Machine-learning estimates, not calculations

| compound | theory | remark | ideal work of separation (W_sep) [J/m²] |
|---|---|---|---|
| cubic InAs (110)/delafossite CuCrO2 (1-102) | ML-predicted r2SCAN+rVV10 | - | 1.05 |
| hexagonal PbI2 (0001)/rhombohedral Te4O9 (0001) | ML-predicted r2SCAN+rVV10 | - | 0.22 |
| L21 Co2MnAl (111)/trigonal SrZn2P2 (0001) | ML-predicted r2SCAN+rVV10 | this method failed a lab check: work of separation | 2.96 |
| marcasite-type CuSe2 (010)/L12 ThRh3 (100) | ML-predicted r2SCAN+rVV10 | - | 3.32 |
| β-Mo2N (101)/rhombohedral RbNdSe2 (10-14) | ML-predicted r2SCAN+rVV10 | this method failed a lab check: work of separation | 1.73 |
| R-3m PtCoO2(0001) on Im-3m W(110) | ML-predicted r2SCAN+rVV10 | - | 7.12 |
| I41md NbAs(001) on Fm-3m KI(100) | ML-predicted r2SCAN+rVV10 | this method failed a lab check: work of separation | 0.7 |
| monoclinic TiO (20-1)/rhombohedral KHoS2 (10-14) | ML-predicted r2SCAN+rVV10 | this method failed a lab check: work of separation | 1.23 |
| tetragonal AlInP2 (112) [zincblende (110)]/orthorhombic BaH2 (100) | ML-predicted r2SCAN+rVV10 | - | 1.24 |
| Im-3m Ir3Ge7(100) on Fm-3m VN(100) | ML-predicted r2SCAN+rVV10 | - | 1.56 |
| P63mc MoN(11-20) on R-3m Ba3As2O8(0001) | ML-predicted r2SCAN+rVV10 | this method failed a lab check: work of separation | 1.36 |
| trigonal MgAl2C2 (0001)/rhombohedral Ba2BiSbO6 (10-11) | ML-predicted r2SCAN+rVV10 | - | 1.16 |
| cubic ZrRh3 (100)/hexagonal Pt2Si3 (0001) | ML-predicted r2SCAN+rVV10 | - | 4.71 |
| tetragonal W2B (211)/cubic VN (100) | ML-predicted r2SCAN+rVV10 | - | 2.94 |
| rhombohedral Bi2Se3 (0001)/tetragonal HfO2 (100) | ML-predicted r2SCAN+rVV10 | - | 0.49 |
| cubic Laves phase ZrW2 (100)/hexagonal Pt2Ge (10-10) | ML-predicted r2SCAN+rVV10 | - | 5.21 |